Surrogate-model predictions

At the ML-estimated hybrid DFT (HSE06) level, a missing Si atom complexed with Lu on the C site in 4H-carborundum (remark: shallow levels aren't counted) shows a transition level above valence band (+3/+2) of 0.07 eV.

According to surrogate hybrid DFT (HSE06), a native O interstitial complexed with Ta on the La site in hexagonal lanthanum sesquioxide in #164 has a binding energy (positive if they attract) (Ta_La(+2) + O_i(0) → Ta_La–O_i(+2)) of 0.22 eV.

According to ML-DFT (r2SCAN), vanadium migration by the vacancy mechanism in C in Fd-3m (diamond-cubic, on C's site, paired with a vacancy of C, charge +1) has a migration barrier of 8.34 eV.

At the ML-predicted hybrid DFT (HSE06) level, interstitial Cr next to interstitial Ni in zinc-blende InP in F-43m (remark: shallow levels aren't counted) shows a transition level above valence band (+1/0) of 1.04 eV.